Properties predicted by machine learning for possibly hypothetical materials (not simulated directly).

| Formula | Space group | Method | Remark | Result |
|---|---|---|---|---|
| Na2CdSiS4 | I-4 | ML-r2SCAN+rVV10 | - | energy difference between the first and second conduction bands 0.98 eV |
| KSn2N2 | R-3m | ML-r2SCAN+rVV10 | - | unscreened plasma energy of the conduction electrons 2.40 eV |
| Y2SrOsO6 | Fm-3m | ML-DFT (r2SCAN) | - | largest atom-resolved magnetic moment 1.05 μB |
| Nb2Rh2O7 | Fd-3m | ML-r2SCAN+U | - | Θ_D from the first moment of the phonon DOS 713 K |
| FePt (101)/InS (010) contact | - | ML-r2SCAN+rVV10 with HSE06 band edges | this method failed a lab check | hole barrier height 1.02 eV |
| MnCoRhSi2 | I-4m2 | ML-DFT (r2SCAN) | - | B/G 2.10 |
| Mn3Ga (112)/Cu3TaS4 (100) | - | ML-r2SCAN+rVV10 | - | interface dipole Δ 0.31 eV |
| La2Pd3ZnSn4 | P-4m2 | ML-DFT (r2SCAN) | - | interband contribution to ε_2 at 1.5 eV 16.6 |